GeSn (12.5% Sn)/SiGe (75% Ge), pseudomorphic on Si(110) was studied in ML-HSE06 + spin-orbit coupling (remark: this method failed a lab check), where its CBO (Si<sub>0.25</sub>Ge<sub>0.75</sub> relative to Ge<sub>0.875</sub>Sn<sub>0.125</sub>) equals 0.24 eV.

MnTiSe<sub>3</sub> in P4/nmm, tetragonal was studied in ML-r²SCAN+rVV10, where its estimated electronic band gap equals 0.00 eV.

Ag2HfTiO5 in Amm2 was studied in ML-r²SCAN, where its modulus of elasticity in shear equals 35.6 GPa.

SiC (110) [F-43m] covered by cubic ScS (100) was studied in ML-r²SCAN+rVV10 with HSE06 band edges (remark: this method failed a lab check), where its E<sub>c</sub> − E<sub>F</sub> at the interface equals 0.76 eV.

Within ML-r²SCAN, LaCuW<sub>2</sub>O<sub>8</sub> in P-1, triclinic is found to have a CBM effective mass of 2.56 mₑ.

melt-quenched amorphous titanium lanthanum oxide (La/(Ti+La) = 0.16) was studied in ML-r²SCAN+rVV10 (remark: a learned potential made the glass), where its mass density (ρ) equals 4.43 g/cm³.

melt-quenched amorphous GaInHfSnO<sub>x</sub> (Ga:In:Hf:Sn = 32:27:22:19) was studied in ML-r²SCAN (remark: a learned potential made the glass), where its DC dielectric constant equals 15.1.

Zr<sub>7</sub>Co<sub>2</sub>Au<sub>2</sub> in Imm2, orthorhombic was studied in ML-r²SCAN, where its estimated electronic band gap equals 0.00 eV.

Within ML-r²SCAN+U+rVV10, the (140) surface of CoV<sub>2</sub>O<sub>6</sub> in Amm2, orthorhombic is found to have an ionization potential of 7.49 eV.

Within ML-r²SCAN, K<sub>2</sub>Mg<sub>2</sub>Al<sub>2</sub>Te<sub>3</sub>Se<sub>3</sub> in P1, triclinic is found to have a clamped-ion permittivity ε<sub>∞</sub> computed with the r2SCAN functional of 4.60.

the Nb<sub>3</sub>SiTe<sub>6</sub> homobilayer was studied in ML-r²SCAN+rVV10 (remark: this method failed a lab check), where its work of separation equals 0.360 J/m².

Within ML-HSEsol, La<sub>3</sub>GaO<sub>6</sub> in R-3, rhombohedral is found to have an estimated electronic band gap of 5.39 eV.

Within ML-RPBE, the (113) surface of Ca<sub>2</sub>FePt<sub>3</sub>Ge<sub>4</sub> in P-4m2, tetragonal is found to have a ΔE_CO* (RPBE) of -1.09 eV.

Within ML-r²SCAN+rVV10, C<sub>14</sub>H<sub>14</sub>Br<sub>2</sub>N<sub>4</sub>Zn in P2<sub>1</sub>, monoclinic is found to have a hole effective mass m<sub>p</sub>* of 7.0 mₑ.

Gd2MgP4Pt2 in Pnma was studied in ML-r²SCAN, where its estimated electronic band gap equals 0.00 eV.

C<sub>4</sub>H<sub>2</sub>CoN<sub>2</sub>O<sub>5</sub>Se in P4, tetragonal was studied in ML-r²SCAN+rVV10, where its B<sub>0</sub> equals 32.0 GPa.

The (112) surface of LiTh<sub>2</sub>AgSb<sub>2</sub>O<sub>2</sub> in P-4m2, tetragonal was studied in ML-r²SCAN, where its ionization potential equals 3.73 eV.

Within ML-PBEsol + spin-orbit coupling, BaZn in P6<sub>3</sub>/mmc, hexagonal is found to have a resistivity ρ at 300 K of 69 μΩ·cm.

SbS(AsS<sub>4</sub>) in P2<sub>1</sub>2<sub>1</sub>2<sub>1</sub>, orthorhombic was studied in ML-HSE06, where its electronic dielectric constant equals 5.50.

L21 Co<sub>2</sub>FeSi (110) on tetragonal CuInSe<sub>2</sub> (110) was studied in ML-r²SCAN+rVV10 (remark: this method failed a lab check), where its work of separation equals 1.69 J/m².

TaV<sub>2</sub>MoO<sub>6</sub> in R3, rhombohedral was studied in ML-r²SCAN+U (remark: without LO-TO splitting), where its highest phonon wavenumber at q = 0 (without LO–TO splitting) equals 703 1/cm.

Within ML-r²SCANh, Zr<sub>2</sub>Ag<sub>4</sub>SCl<sub>2</sub>O<sub>6</sub> in P2<sub>1</sub>/c, monoclinic is found to have an estimated electronic band gap of 2.36 eV.

Ag<sub>2</sub>BSbS<sub>5</sub> in Cm, monoclinic (carriers: electrons) was studied in ML-HSE06 with spin-orbit coupling where it matters, over all directions, where its CBM effective mass equals 0.53 mₑ.

Within ML-r²SCAN+rVV10, Tl<sub>2</sub>Mo<sub>2</sub>TeO<sub>9</sub> in C2/c, monoclinic is found to have a hole effective mass m<sub>p</sub>* of 2.99 mₑ.